According to ML-r2SCAN+rVV10, C₄H₁₆In₂N₂O₇Sb₂ (C2/c) has a mh of 8.6 m_0.
At the ML-r2SCAN+rVV10 with HSE06 band edges level, Cu(111) on Ta3N5(011) (pseudobrookite structure) shows an electron barrier height of 0.10 eV.
At the ML-r2SCAN+rVV10 level, the BiSbS₄ (010) surface (Cmc2₁) (from the bulk band edges) shows an ionization potential (IP) of 6.15 eV.
According to ML-HSE06 + spin-orbit coupling, InAs0.875Sb0.125/AlSb on Zn0.5625Cd0.4375Se(001) (remark: this method failed a lab check) has an Ec(AlSb) - Ec(InAs₀.₈₇₅Sb₀.₁₂₅) of 0.96 eV.
At the ML-r2SCAN level, La2Pd3PtGe4 (P-4m2) shows a free-carrier plasma frequency of 4.60 eV.
At the ML-r2SCAN+rVV10 with HSE06 band edges level, F-43m CdSe(110) on R-3m RbTmO2(10-14) (remark: 4f levels left out) shows an Ev(CdSe) - Ev(RbTmO₂) of 0.38 eV.
At the ML-r2SCAN+rVV10 level, a-Te₀.₆₉As₀.₁₇Hf₀.₁₄ (remark: a learned potential made the glass) shows a mass density of 6.00 g cm⁻³.
According to ML-r2SCAN, amorphous lanthanum silicon oxynitride (La₀.₅₄Si₀.₄₆O₁.₀₇₃N₀.₄₃₈) (remark: a learned potential made the glass) has a formation energy per atom of -2.80 eV atom⁻¹.
At the ML-HSE06, on the structure from r2SCAN+U level, Mg3FePb12O16 (P63/mmc) shows a high-frequency dielectric constant of 5.42.
According to ML-r2SCAN, RhPd₈Sc₃ (R3m) has a free-carrier plasma frequency of 3.00 eV.
According to ML-HSE06, Zr₇H₂₀C₈N₂O₅ (P-1) has a predicted electronic band gap of 2.80 eV.
At the ML-r2SCAN+U+rVV10 level, Mn₉K₂Cs₈Cl₂₈ (I4/mmm) shows a mh of 7.6 m_0.
At the ML-r2SCAN level, the dilute limit of Sr doping in Ti (P6₃/mmc) shows an impurity solution energy relative to its pure element of 3.34 eV.
According to ML-r2SCAN+U, with HSE06's ε∞, Ra2Li6MgMnSn2O12 (C2) has a static dielectric constant of 13.8.
At the ML-r2SCAN+U level, WCd₃Al₃SeO₁₂ (P6₄22) shows a modulus of elasticity in shear of 65 GPa.
According to ML-r2SCAN+rVV10, In9BiTe6Se4 (I422) (remark: without LO-TO splitting) has a highest Γ-point phonon frequency of 174 1/cm.
According to ML-r2SCAN+rVV10, tetragonal BaNb₄O₆(001) on a hexagonal MoTe₂(0001) substrate (remark: this method failed a lab check) has a W_sep of 0.71 J/m^2.
At the ML-HSE06 level, the Ga(Cu) defect in AlCdCuTe₃ (Cm) (remark: further charges may be stable) shows a (+1/0) level relative to the valence band maximum of 0.88 eV.
According to ML-r2SCAN, the V(N)× defect in MAX-phase InZr₂N (μ_N at the N-rich limit) has a defect formation energy of 4.61 eV.
At the ML-r2SCAN level, BaY3Th6Pa3As16 (P1) shows a mean linear CTE at 300 K of 9.3 ppm/K.
According to ML-r2SCAN+rVV10, a stack of two WSe₂ monolayers (remark: this method failed a lab check) has a work of separation W_sep of 0.350 J/m^2.
At the ML-r2SCAN level, amorphous Sr52As38Al10 oxide (remark: a learned potential made the glass) shows a formation energy per atom of -2.75 eV atom⁻¹.
According to ML-r2SCAN+rVV10, Sc₂Mn₅S₈ (I-4m2) has a mean linear CTE at 300 K of 4.2 ppm/K.
At the ML-r2SCAN+rVV10 level, P-31c Ti6O(0001) on P21/m Zn3Mo2O9(001) (remark: this method failed a lab check) shows a W_sep of 4.06 J/m^2.